Surrogate-model predictions

* film of hexagonal Sm(0001) on orthorhombic Sr$_{3}$As$_{4}$(010): ML-estimated r2SCAN+rVV10 (remark: this method failed a lab check: work of separation) work of interfacial separation 1.53 J/m2
* film of cubic PrPt$_{2}$(100) on cubic CoSi$_{2}$(110): ML-estimated r2SCAN+rVV10 work of interfacial separation 3.41 J/m2